Ru6V4ScLu in No. 123 by ML-r2SCAN meta-GGA => formation energy -0.42 eV per atom
GaLiSe2 in No. 166 by ML-r²SCAN+rVV10 => formation energy -0.88 eV per atom
Au3V4Sc2C3 in No. 15 by ML-r2SCAN meta-GGA => formation energy -0.60 eV per atom
OsNi24Si7 in No. 221 by ML-r2SCAN meta-GGA => formation energy -0.35 eV per atom